# ML estimates for real and hypothetical materials

ML-r2SCAN meta-GGA gives Na8SrTl2F16 (Cmcm, no. 63) a hole Fröhlich coupling constant of 18.1.
ML-r2SCAN meta-GGA predicts that Lu2WO6 (P42/mnm, no. 136) has a splitting of the top two valence bands of 0.150 eV.
ML-r2SCAN+rVV10 shifted to the HSE06 gap gives Na2SiCl6 (Fm-3m, no. 225) a refractive index n (λ → ∞) of 1.71.
ML-r2SCAN meta-GGA gives CuScNpO6 (P-31c, no. 163) an in-plane (ab) hole effective mass of 5.5 m₀.